Every entry in this file is a machine-learned estimate of what the listed functional would return, not a calculated or measured result. Some random noise has been added.

Checked the surrogate HSE06 pairing energy (isolated neutral defects minus neutral pair, positive if bound) for Si containing Ta at an interstitial site and Al at an interstitial site as nearest neighbours and got 0.84 eV.
If you need the trap binding energy (last interstitial only, all species neutral, positive if trapped) for the dopant-decorated vacancy Al3V in Si with one Ru atom in an interstitial position attached, surrogate HSE06 gives about 2.77 eV.
Density functional theory with surrogate HSE06 puts the association energy (energy released on pairing, with all species neutral) for N on the Ge sublattice as a nearest neighbour of Ru at an interstitial site in SiGe (F-43m) at about 1.7 eV.
The value we adopt for the surrogate HSE06 incremental interstitial binding energy of a single Ag interstitial held at a vacancy decorated with one Bi on adjacent substitutional sites in germanium (remark: all defects neutral) is 3.0 eV.
Within surrogate HSE06, the defect-pair binding energy for the B-on-Ge substitution and the B_Ge substitutional defect in adjacent positions in the Ge (Fd-3m) lattice (remark: all defects neutral) comes to -0.5 eV.
